These calculated values have been blurred a little, so none is exact

| formula | symmetry | system | functional | remark | result |
|---|---|---|---|---|---|
| hafnon (HfSiO4) | - | La atom occupying a Hf site next to N at an O site | approximate HSE06 | - | binding energy of the neutral pair 1.51 eV |
| bixbyite In2O3 | - | first-neighbour pair formed by the F interstitial and a vacancy on the In sublattice | approximate HSE06 | v_In–F_i(0) can rearrange into a lower defect; the host may rearrange around v_In–F_i(0); v_In–F_i can rearrange into a lower defect; F_i can rearrange into a lower defect | binding energy associated with v_In(0) + F_i(0) → v_In–F_i(0) 0.96 eV |
| silicon | - | nearest-neighbor pair of a hydrogen atom at an interstitial site and gold on the silicon site | approximate HSE06 | - | binding energy evaluated at the conduction band's bottom 1.04 eV |
| monoclinic HfO2 | P21/c | substitutional Ti on the Hf site with the Si-on-Hf substitution as its nearest neighbour | approximate HSE06 | - | complex binding energy for total charge +1 0.39 eV |
| wurtzite GaN | P63mc | Zn at a site normally held by Ga and substitutional Ca on the Ga site on neighbouring sites | approximate HSE06 | the host may rearrange around Ca_Ga–Zn_Ga(+1) | pair binding energy at total charge +1 0.77 eV |
| θ-Al2O3 | C2/m | Mg atom occupying an Al site next to interstitial H | approximate HSE06 | - | charge-conserving binding energy for Mg_Al(0) + H_i(+1) → Mg_Al–H_i(+1) 0.21 eV |
| rutile SnO2 | - | Zn atom occupying a Sn site beside a N_O substitution | approximate HSE06 | N_O(+4) may not be converged; the host may rearrange around N_O(+4) | energy released by the reaction N_O(+4) + Zn_Sn(-1) → N_O–Zn_Sn(+3) 6.09 eV |
| alpha-quartz SiO2 | P3221 | substitutional P on the Si site in the first coordination shell of the O vacancy | approximate HSE06 | - | fixed-charge binding energy (q = -1) 0.99 eV |
| β-Ga2O3 | - | indium substituting for gallium paired with lithium replacing a gallium atom | approximate HSE06 | - | reaction energy gain for In_Ga(0) + Li_Ga(0) → In_Ga–Li_Ga(0) -0.2 eV |